Estimates, from a fitted model

# ML-estimated band gap [electronvolts]
GdIn3Se6 = 1.1
Tb4SnSe4O4 = 1.2
YbSeF = 2.0
HfSe5 = 0.71
Li2In2SiO6 = 4.6
RbAg5(AsS4)2 = 2.0
orthorhombic Cs2MnS0.2O3.8 (Pnma) = 2.2
Bi0.46Sb1.54Se2.77S0.23 = 1.0
AgSbPdS1.5Se1.5 = 1.0
Ge6Cl10O7 = 5.2
K1.92Cs0.08Te2MoS10 = 1.9
AuAsSe4 = 1.2
Ga0.68In0.32As0.3P0.7 = 1.9
VCr(SO4)2 = 2.3
BeP4 = 1.0
La6Cu2O11 = 2.1